Machine-learning estimates for materials that may not exist (not calculations).

| Compound | Symmetry | System | Theory | Remark | Result |
|---|---|---|---|---|---|
| K0.5Ag0.5Ta0.75Nb0.25O3/Ca0.5Pb0.5HfO3 on K0.5Ag0.5NbO3(001) | - | - | an ML model of a dielectric-dependent hybrid + spin-orbit coupling | this method failed a lab check | electron barrier from the first layer into the second 1.98 eV |
| fcc Pt(100) on a monoclinic BaGeO3(10-1) substrate | - | - | ML-r2SCAN+rVV10 with HSE06 band edges | this method failed a lab check | electron barrier 2.03 eV |
| interface of MgSe with InxAl1−xAs (x = 0.9375), strained to InSb (110) | - | - | ML-HSE06 + spin-orbit coupling | this method failed a lab check | electron barrier from the first layer into the second -1.27 eV |
| CsTaOBr4 | C2 | - | ML-HSE06+D3 | - | estimated band gap 3.30 eV |
| CdMnSe2 | P3m1 | - | ML-r2SCAN and PBEsol+U | - | static dielectric constant 9.7 |
| amorphous Sb66Ge17S17 | - | - | ML-r2SCAN+rVV10 | a learned potential made the glass | Young's modulus 34.0 GPa |
| Co4Sc3Cr2V3O16 | P-1 | - | ML-r²SCAN | - | mean electron effective mass 11.1 electron masses |
| Ta20TiTe3 | Cmm2 | - | ML-r²SCAN | - | shear modulus 50 GPa |
| amorphous antimony-tellurium-selenium (20 at.% Sb, 61 at.% Te and 19 at.% Se) | - | - | an ML model of a learned potential | - | density 5.76 g/cm³ |
| Ga2SiSe | Pna2_1 | (110) slab | ML-r²SCAN | - | ionization potential 5.08 eV |
| Cd2V2O7 | P1 | F on O's site, in the growth that favours it most | ML-r2SCAN with HSE06 band edges | further charges may be stable | formation energy with Fermi level in mid gap -0.34 eV |
| Fe(110) coating on Ta2O5(110) | - | - | ML-r2SCAN+rVV10 with HSE06 band edges | - | electron barrier 1.26 eV |
| LuSb2Pt3Sn2Bi | P-1 | - | ML-HSE06 with spin-orbit coupling | - | estimated band gap 0.00 eV |
| amorphous B32.4Si8.6O45.4N13.6 | - | - | ML-r2SCAN+rVV10 | a learned potential made the glass | density 2.05 g/cm³ |
| C14H15BrN4O | P-1 | - | ML-r2SCAN+rVV10 | - | mean electron effective mass 6.7 electron masses |
| BePd on an Al2O3 substrate, with 2 O/nm² at the interface | - | - | ML-r²SCAN | a learned potential made the glass; this method failed a lab check | effective work function 4.45 eV |
| C10H12FeZr6O2PdS4 | P-1 | - | ML-r2SCAN+rVV10 | without LO-TO splitting | highest zone-center phonon frequency 2915 cm⁻¹ |
| amorphous W16.3Bi13.9O69.8 | - | - | ML-r²SCAN | a learned potential made the glass | static dielectric constant 18.0 |
| NaSO4·H2O | P-1 | - | ML-r2SCAN and HSE06 | - | static dielectric constant 5.07 |
| amorphous B93La7 oxide | - | - | ML-r²SCAN | a learned potential made the glass | static dielectric constant 4.89 |
| MoTiCoPd | Pmmm | - | ML-r²SCAN | - | bulk modulus 196 GPa |
| Al2GeO5 | Pnnm | (001) slab, from the bulk band edges | ML-r²SCAN | - | ionization potential 8.17 eV |
| RbNaPdCl6 | P312 | - | ML-r2SCAN+rVV10 | - | formation energy -1.34 eV per atom |
| CaY2MgO5 | P4_12_12 | - | ML-r2SCAN+U | - | hole mass 2.89 m_e |
| Al2SnTe | I-42d | - | ML-r2SCAN and r2SCAN+rVV10 | - | electronic permittivity 11.1 |
| rhombohedral TlBiTe2(10-14) deposited on orthorhombic SrGd2O4(001) | - | - | ML-r2SCAN+rVV10 with HSE06 band edges | 4f levels left out | valence offset (film less substrate) 2.14 eV |
| ZnPt3O6 | Cmmm | at 300 K | ML-r²SCAN | - | isotopically pure lattice thermal conductivity 22.6 W/(m K) |
| Mg2OSe | I-42d | - | ML-r²SCAN | - | bulk modulus 75 GPa |
| Sr3SO6 | Cmc2_1 | - | ML-r²SCAN | - | electronic permittivity by r2SCAN 2.88 |
| Pd3Ag8 | C2/m | (11-2) slab | ML-GGA-PBEsol | - | surface energy 1.20 J/m² |
| BiAsIr2F13 | Aea2 | - | ML-r2SCAN+U and HSE06 | - | static dielectric constant 8.7 |
| SrAs2O4 | C2 | - | ML-r2SCAN+rVV10 | - | mean electron effective mass 1.82 electron masses |